Estimated by a model fitted to DFT

We ran ML-predicted r2SCAN+rVV10 on Im-3m Li(100) on Fm-3m Ba2MgWO6(100) (remark: this method failed a lab check: work of separation) and found that its separation work is 1.49 J/m^2.
We ran ML-predicted r2SCAN+rVV10 on rock-salt TbAs (100) with a hcp Os (10-11) overlayer and found that its separation work is 2.99 J/m^2.
When hexagonal ZnS (0001)A [4H polytype] with a hexagonal Co (0001) overlayer is calculated with ML-predicted r2SCAN+rVV10 (remark: this method failed a lab check: work of separation), the separation work is 1.59 J/m^2.
We ran ML-predicted r2SCAN+rVV10 on orthorhombic Ca<sub>2</sub>SnO<sub>4</sub> (111) with a tetragonal Sn (100) overlayer (remark: this method failed a lab check: work of separation) and found that its separation work is 0.83 J/m^2.
We ran ML-predicted r2SCAN+rVV10 on ferroelectric orthorhombic HfO<sub>2</sub> (110) with a rhombohedral B (11-20) overlayer and found that its separation work is 2.47 J/m^2.
We ran ML-predicted r2SCAN+rVV10 on hexagonal V<sub>2</sub>AlC (0001) with a δ-Ni<sub>2</sub>Si (001) overlayer and found that its separation work is 4.85 J/m^2.
We ran ML-predicted r2SCAN+rVV10 on a film of AgMg (110) on GeO<sub>2</sub> (100) (rutile structure) (remark: this method failed a lab check: a work of adhesion's change between two substrates) and found that its ideal work of separation (W<sub>sep</sub>) is 1.4 J/m^2.
We ran ML-predicted r2SCAN+rVV10 on cubic TiRu (111) with a hexagonal NdGa<sub>2</sub> (0001) overlayer and found that its separation work is 4.21 J/m^2.
When Pm-3m YZn(100) on P4/mmm NbIr(100) is calculated with ML-predicted r2SCAN+rVV10, the separation work is 4.28 J/m^2.
We ran ML-predicted r2SCAN+rVV10 on orthorhombic Ni<sub>2</sub>Ge (100) with a cubic HfRu (111) overlayer and found that its separation work is 4.17 J/m^2.
When a film of CuZn (110) on Ga-ended Ti<sub>2</sub>GaC (0001) (211 MAX type) is calculated with ML-predicted r2SCAN+rVV10 (remark: this method has passed no lab check, and failed one on pairs that react), the ideal work of separation (W<sub>sep</sub>) is 2.62 J/m^2.
When face-centered cubic Ag (110) with a L21 Co<sub>2</sub>FeAl (110) overlayer is calculated with ML-predicted r2SCAN+rVV10, the separation work is 2.69 J/m^2.
When cubic SrCl<sub>2</sub> (111) with a monoclinic MoO<sub>2</sub> (10-1) overlayer is calculated with ML-predicted r2SCAN+rVV10 (remark: this method failed a lab check: work of separation), the separation work is 0.52 J/m^2.
We ran ML-predicted r2SCAN+rVV10 on hexagonal Sc<sub>5</sub>Ge<sub>3</sub> (10-10) with a cubic Ca (100) overlayer and found that its separation work is 1.6 J/m^2.
When orthorhombic PdF<sub>4</sub> (010) with a hexagonal Nb<sub>4</sub>AlC<sub>3</sub> (0001) overlayer is calculated with ML-predicted r2SCAN+rVV10 (remark: this method failed a lab check: work of separation), the separation work is 7.2 J/m^2.
We ran ML-predicted r2SCAN+rVV10 on a film of tetragonal K2PtCl4(001) on cubic BAs(110) and found that its separation work is 0.17 J/m^2.
When hexagonal LaGa<sub>2</sub> (10-11) with a CsCl-type HoHg (110) overlayer is calculated with ML-predicted r2SCAN+rVV10, the separation work is 1.95 J/m^2.
We ran ML-predicted r2SCAN+rVV10 on P-3m1 Pr2O3(0001) on F-43m GaP(111)B and found that its separation work is 1.17 J/m^2.
When P6/mmm YB2(10-11) on Fd-3m LuIr2(110) is calculated with ML-predicted r2SCAN+rVV10, the separation work is 3.5 J/m^2.
When tetragonal MgH<sub>2</sub> (110) with a hexagonal Zr (10-10) overlayer is calculated with ML-predicted r2SCAN+rVV10 (remark: this method failed a lab check: work of separation), the separation work is 2.27 J/m^2.
We ran ML-predicted r2SCAN+rVV10 on tetragonal ZrO<sub>2</sub> (001) with a tetragonal Sn (110) overlayer (remark: this method failed a lab check: work of separation) and found that its separation work is 0.46 J/m^2.
We ran ML-predicted r2SCAN+rVV10 on rock-salt KH (100) with a β′-TaRu (101) overlayer (remark: this method failed a lab check: work of separation) and found that its separation work is 1.15 J/m^2.
When cubic PtP<sub>2</sub> (100) with an antifluorite Ir<sub>2</sub>P (110) overlayer is calculated with ML-predicted r2SCAN+rVV10 (remark: this method failed a lab check: work of separation), the separation work is 3.14 J/m^2.
When F-43m CdS(100) on F-43m AlAs(110) is calculated with ML-predicted r2SCAN+rVV10, the separation work is 1.24 J/m^2.